{"compound": "Ru2AlS", "space_group": "R-3m", "method": "ML-r²SCAN+rVV10, from the Fermi surface", "directionally averaged Drude plasma energy [eV]": 5.0}
{"compound": "TaTi2InB", "space_group": "P4/mmm", "method": "ML-r²SCAN", "unscreened plasma frequency [eV]": 2.7}
{"compound": "Mg8Sn2Ge", "space_group": "C2/m", "method": "ML-r²SCAN", "unscreened plasma frequency [eV]": 4.7}
{"compound": "Mn2As3", "space_group": "C2/m", "method": "ML-r²SCAN", "unscreened plasma frequency [eV]": 3.4}
{"compound": "MgY2Ni9", "space_group": "P4/mmm", "method": "ML-r²SCAN", "unscreened plasma frequency [eV]": 3.3}
{"compound": "YAu2Ag5", "space_group": "Immm", "method": "ML-r²SCAN", "unscreened plasma frequency [eV]": 5.3}
{"compound": "Ti3InS", "space_group": "Pm-3m", "method": "ML-r²SCAN", "ħω_p (r²SCAN) [eV]": 2.5}
{"compound": "Ca4FeSb12", "space_group": "Im-3m", "method": "ML-r²SCAN", "unscreened plasma frequency [eV]": 3.7}
{"compound": "LaYPd2As2", "space_group": "P-3m1", "method": "ML-r²SCAN", "unscreened plasma frequency [eV]": 1.7}
{"compound": "Ca10Al2P3RuRh4", "space_group": "P1", "method": "ML-r²SCAN", "unscreened plasma frequency [eV]": 2.0}
{"compound": "FeCoIn6", "space_group": "Cmmm", "method": "ML-r²SCAN", "unscreened plasma frequency [eV]": 2.6}
{"compound": "Ba2SnGeAu", "space_group": "I4/mmm", "method": "ML-r²SCAN", "unscreened plasma frequency [eV]": 3.0}
{"compound": "LaMgNi2Ge2", "space_group": "P-3m1", "method": "ML-r²SCAN", "unscreened plasma frequency [eV]": 4.5}
{"compound": "Hf3Sc18Nb8W4", "space_group": "Im-3m", "method": "ML-r²SCAN", "unscreened plasma frequency [eV]": 2.6}
{"compound": "Ni3Ga", "space_group": "P63/mmc", "method": "ML-r²SCAN", "unscreened plasma frequency [eV]": 3.6}
{"compound": "Ba2ZnGaN", "space_group": "P21/m", "method": "ML-r²SCAN+rVV10", "unscreened plasma frequency [eV]": 2.5}
{"compound": "Ca2CoMn2", "space_group": "Immm", "method": "ML-r²SCAN", "unscreened plasma frequency [eV]": 2.6}
{"compound": "CaSc2Pd2", "space_group": "P4/mbm", "method": "ML-r²SCAN", "unscreened plasma frequency [eV]": 3.0}
{"compound": "La2AuIr", "space_group": "Amm2", "method": "ML-r²SCAN", "unscreened plasma frequency [eV]": 4.3}
{"compound": "Cu2Ni5Pt2Rh", "space_group": "I4/mmm", "method": "ML-r²SCAN", "unscreened plasma frequency [eV]": 5.1}
{"compound": "LuNi2Al3", "space_group": "P6/mmm", "method": "ML-r²SCAN", "unscreened plasma frequency [eV]": 4.6}
{"compound": "La2InSb3", "space_group": "Cm", "method": "ML-r²SCAN", "unscreened plasma frequency [eV]": 1.5}
{"compound": "YZnAl2", "space_group": "Cmcm", "method": "ML-r²SCAN", "unscreened plasma frequency [eV]": 4.1}
{"compound": "GaZr4S8", "space_group": "F-43m", "method": "ML-r²SCAN", "unscreened plasma frequency [eV]": 2.1}
{"compound": "Sr2Pd4AgSb3", "space_group": "Cm", "method": "ML-r²SCAN", "unscreened plasma frequency [eV]": 3.8}
{"compound": "CuMoS2", "space_group": "P21/c", "method": "ML-r²SCAN+rVV10", "unscreened plasma frequency [eV]": 1.6}
{"compound": "V2WRh", "space_group": "P4/mmm", "method": "ML-r²SCAN", "unscreened plasma frequency [eV]": 4.6}
{"compound": "Cs2U2ZnHgTe9", "space_group": "C2/m", "method": "ML-r²SCAN+rVV10", "unscreened plasma frequency [eV]": 1.2}
{"compound": "Sr6Sc3MnGe3Pt9", "space_group": "P-3m1", "method": "ML-r²SCAN", "unscreened plasma frequency [eV]": 2.6}
{"compound": "Y2NiSi", "space_group": "Amm2", "method": "ML-r²SCAN", "unscreened plasma frequency [eV]": 2.7}
{"compound": "PtUS3", "space_group": "Pnma", "method": "ML-r²SCAN", "unscreened plasma frequency [eV]": 0.4}
{"compound": "Hf6SnZn", "space_group": "P4/mmm", "method": "ML-r²SCAN", "unscreened plasma frequency [eV]": 3.3}